Estimates, from a fitted model

Columns: ML-estimated thermal conductivity [W/(m K)]; ML-estimated mean atomic volume [Å³ per atom]; ML-estimated Debye temperature [kelvins]; ML-estimated bulk modulus K [GPa]
ScSiTe$_3$ = 1.81, 29.8, 193, 30.1
Y$_2$Fe$_2$Sb$_2$As = 1.96, 20.6, 276, 81
NbAgPO [P4/nmm, tetragonal] = 3.30, 14.61, 310, 136
Dy$_2$Zn$_2$CdTe$_2$Se$_4$ = 0.98, 27.1, 198, 44.0
Rb$_3$Tl$_3$Cd$_8$Te$_6$Se$_5$ = 0.487, 32.4, 135, 23.1
AgFeH2GeO5 = 1.95, 10.92, 365, 85
MgAs2 = 3.98, 23.9, 267, 41.1
SrAg$_2$SnSe$_4$ = 0.494, 26.5, 164, 36.7
Ce$_2$CuAg$_2$Sn$_3$ = 6.2, 23.3, 227, 72
Ni$_{0.7}$Zn$_{0.3}$F$_2$ [Fm-3m, cubic] = 4.83, 11.10, 450, 113
RbNa$_8$Al$_3$As$_6$ = 1.13, 24.8, 263, 29.3
barium arsenide = 0.89, 36.7, 175, 33.5
CuIS2 = 2.12, 25.0, 198, 30.5
Ca$_{2.99}$Fe$_{0.01}$Al$_2$Si$_3$O$_{12}$H$_{0.28}$ = 6.1, 10.33, 817, 165
Eu$_7$ZnSi$_2$SeO$_3$ = 1.25, 22.9, 252, 64
Sc$_{1.4}$Yb$_{0.6}$Si$_2$O$_7$ = 5.1, 11.88, 599, 162